Surrogate-model predictions for known or invented materials.

ML-r2SCAN with HSE06 band edges gives Ni<sub>2</sub>B/AlSb(110) (remark: this method failed a lab check) an n-type Schottky barrier height of 0.87 eV.
ML-r²SCAN gives Li-doped W at 500 K a ΔG<sub>seg</sub> (bulk → GB) of -0.84 eV.
ML-r2SCAN+rVV10 gives Co(0001) on B-ended TaB2(0001) (aluminium diboride structure) (remark: this method failed a lab check) a W<sub>sep</sub> of 4.07 J m-2.
ML-r2SCAN+U predicts that monoclinic LiCr<sub>6</sub>Co<sub>3</sub>Ag<sub>2</sub>O<sub>24</sub> (space group C2, #5) has a m<sub>h</sub> of 13.6 m₀.
ML-r²SCAN gives cubic ordered Ga<sub>0.875</sub>Al<sub>0.125</sub>Bi (space group F-43m, #216) a bulk modulus of 43.2 GPa.
ML-r²SCAN gives tetragonal CaCo<sub>2</sub>B<sub>2</sub>N(107) surface (space group I4/mmm, #139) a workfunction of 3.47 eV.
ML-r²SCAN predicts that orthorhombic Sc<sub>6</sub>Ni<sub>2</sub>Pd (space group Immm, #71) has an enthalpy of formation of -0.43 eV per atom.
ML-HSE gives ZnSiP2 (space group Pm) a predicted band-gap energy of 1.22 eV.
an ML model of the study of a defect (r2SCAN, against HSE06's band edges) gives Ga at an interstitial site (Ga<sub>i</sub>) in cubic In<sub>2</sub>O<sub>3</sub> (space group Ia-3, #206) (remark: further charges may be stable) a defect formation energy at mid-gap under the most favorable growth conditions of -0.74 eV.
ML-TASK predicts that triclinic TlDy<sub>2</sub>AlSe<sub>4</sub> (space group P-1, #2) (remark: 4f levels left out) has a predicted band-gap energy of 2.05 eV.
ML-HSE gives trigonal ordered CdTe<sub>0.2</sub>Se<sub>0.8</sub> (space group P3m1, #156) a predicted band-gap energy of 0.80 eV.
ML-r2SCAN+U, with HSE06's ε∞ predicts that Ca2CuTeO6 (space group P-1) has a static relative permittivity of 13.0.
ML-r2SCAN, quasi-harmonic to first order gives tetragonal Co<sub>4</sub>RhIr (space group P4/mmm, #123) a direction-averaged linear expansion coefficient α<sub>L</sub>(300 K) computed with the r2SCAN functional of 9.0 ×10⁻⁶ K⁻¹.
ML-r2SCAN+U+rVV10 gives the (010) surface of ZnMnCl4 (space group P2/m) a specific surface energy of 0.31 J m-2.
ML-r2SCAN with HSE06's shift gives a-(Y<sub>2</sub>O<sub>3</sub>)<sub>0.379</sub>(SrO)<sub>0.469</sub>(SiO<sub>2</sub>)<sub>0.152</sub> (remark: a learned potential made the glass; this method failed a lab check) a predicted Tauc bandgap E<sub>g</sub> of 4.98 eV.
ML-r2SCAN with HSE06 band edges predicts that Ta<sub>5</sub>B<sub>6</sub>/GaN(000-1) (remark: this method failed a lab check) has an n-type Schottky barrier height of 0.57 eV.
ML-r²SCAN gives Al-doped Ir at 450 K a ΔG<sub>seg</sub> (bulk → GB) of -0.27 eV.
ML-r²SCAN gives orthorhombic TiIr<sub>5</sub>(010) surface (space group Cmmm, #65) a specific surface energy of 2.84 J m-2.
ML-r²SCAN gives a-(MgO)<sub>0.702</sub>(SiO<sub>2</sub>)<sub>0.234</sub>(Sc<sub>2</sub>O<sub>3</sub>)<sub>0.064</sub> (remark: a learned potential made the glass) an energy of formation of -3.00 eV per atom.
ML-HSE gives monoclinic K<sub>2</sub>CN<sub>4</sub>O<sub>5</sub> (space group P2<sub>1</sub>/c, #14) a static relative permittivity of 4.84.
ML-HSE predicts that monoclinic Sr<sub>2</sub>VMo<sub>3</sub>O<sub>10</sub>(011) surface (space group P2<sub>1</sub>/c, #14) (from the bulk band edges) has an ionization potential (IP) of 4.46 eV.
ML-r2SCAN+rVV10 with HSE06 band edges gives a TiAl(101) coating on C(111) (diamond type) an n-type Schottky barrier height of 3.94 eV.
ML-r²SCAN gives Ca4Zn2As2Te3 (space group P-3m1) an enthalpy of formation of -1.38 eV per atom.
ML-r²SCAN predicts that Sc2AlGe2 (space group C2/m) has a Drude plasma frequency of 2.67 eV.
ML-r²SCAN gives the (Sn_Sr + Sr_Sn) defect complex in orthorhombic Sr<sub>2</sub>Sn (space group Pnma, #62) (charge: 0) a site-exchange energy for two neighboring atoms of 4.21 eV.
ML-GGA-PBEsol predicts that cubic Sr<sub>2</sub>Ga<sub>3</sub>C<sub>4</sub> (space group Pm-3m, #221) has a predicted band-gap energy of 0.00 eV.
ML-r2SCAN+D3 predicts that a-Ge<sub>19</sub>Si<sub>14</sub>As<sub>8</sub>Te<sub>10</sub>Se<sub>49</sub> (at.%) (remark: a learned potential made the glass) has a predicted electronic band gap ignoring tail states of 1.62 eV.
ML-r2SCAN+rVV10 gives a-(SnO<sub>2</sub>)<sub>0.839</sub>(GeO<sub>2</sub>)<sub>0.124</sub>(In<sub>2</sub>O<sub>3</sub>)<sub>0.036</sub> (remark: a learned potential made the glass) an E of 120 GPa.
ML-HSE gives Zn incorporated on the Cd sublattice (ZnCd) in rhombohedral CdGa<sub>4</sub>Sb<sub>4</sub>Se (space group R3m, #160) (remark: further charges may be stable) a transition level ε(+1/0) measured from the VBM of 0.01 eV.
ML-HSE predicts that a Mg self-interstitial (Mg<sub>i</sub>) in cubic MgRh<sub>2</sub>Se<sub>4</sub> (space group Fd-3m, #227) (remark: further charges may be stable) has a transition level ε(+1/0) measured from the VBM of 1.29 eV.
ML-r²SCAN gives orthorhombic ScCoSi<sub>3</sub> (space group Cmmm, #65) a predicted band-gap energy of 0.00 eV.
ML-r²SCAN gives Hf2TaFe5B16 (space group P6/mmm) a predicted band-gap energy of 0.00 eV.